Estimates for ideal, clean interfaces

Fe(110)/XeF4(10-2) was studied in ML-predicted r2SCAN+rVV10 (remark: this method failed a lab check: work of separation), where its work of separation equals 3.34 J/m².
Within ML-predicted r2SCAN+rVV10, Li(111)/Ti3B4(001) is found to have a work of separation of 1.52 J/m².
Within ML-predicted r2SCAN+rVV10, PbSe(100)/cubic GeTe(100) is found to have a work of separation of 0.6 J/m².
Within ML-predicted r2SCAN+rVV10, BaNiO3(11-20)/K2SnCl6(110) is found to have a work of separation of 0.72 J/m².
Within ML-predicted r2SCAN+rVV10, the La(001)/SiO2(110) (rutile structure) interface (remark: this method failed a lab check: a work of adhesion's change between two substrates) is found to have a work of separation of 1.71 J/m².
Within ML-predicted r2SCAN+rVV10, Zr3Al3C5(0001)/MgAg(110) is found to have a work of separation of 2.08 J/m².
Within ML-predicted r2SCAN+rVV10, SrCaSn(100)/4H SiC(11-20) is found to have a work of separation of 1.44 J/m².
RuO2(100)/TiGa3(001) was studied in ML-predicted r2SCAN+rVV10, where its work of separation equals 3.76 J/m².